Surrogate-model predictions

- zinc-blende SiGe, Co on the Ge site next to Sb substituting for Si, an ordered alloy: ML-HSE06 (remark: shallow levels aren't counted) transition level below conduction band (+1/0) 0.79 eV
- 3C-SiC, As on Si's site next to S on C's site: ML-predicted HSE06 (remark: shallow levels aren't counted) +3/+1 transition level relative to the CBM (downward) 0.73 eV
- sapphire (Al2O3), aluminum vacancy beside selenium at an oxygen site: surrogate HSE06 (remark: shallow levels aren't counted) CBM-referenced depth of ε(+2/+1) 6.22 eV
- CaF2 [Fm-3m], complex of an extra H atom between lattice sites and one Al atom in place of a host Ca atom at nearest-neighbour separation: ML-estimated HSE06 (remark: shallow levels aren't counted) 0/-2 thermodynamic level below the CBM 0.06 eV
- β-Ga2O3, Ga vacancy beside a Te_O substitution: ML-estimated HSE06 (remark: shallow levels aren't counted) distance of the 0/-1 level below the conduction band 1.65 eV
- molybdenite (MoS2) [P63/mmc], Be-on-Mo substitution and Ta at a site normally held by Mo side by side: ML-estimated HSE06 (remark: shallow levels aren't counted) E_C − ε(-2/-3) 0.3 eV
- HfZrO4 [Pc], Fe_Hf-Hf_O pair, an ordered alloy: ML-HSE06 (remark: shallow levels aren't counted) transition level below conduction band (+4/+2) 3.09 eV
- 2H-WSe2 [P63/mmc], Se monovacancy adjacent to a single F atom replacing Se: ML-HSE06 (remark: shallow levels aren't counted) distance of the 0/-1 level below the conduction band 0.36 eV